At the ML model of a dielectric-dependent hybrid with spin–orbit coupling level, β-AlIn0.25Ga0.75O3/β-In2O3 on β-Al0.5In0.5GaO3(010) (remark: this method failed a lab check) shows a valence band discontinuity ΔEv (positive if higher in β-AlIn₀.₂₅Ga₀.₇₅O₃) of -0.26 eV.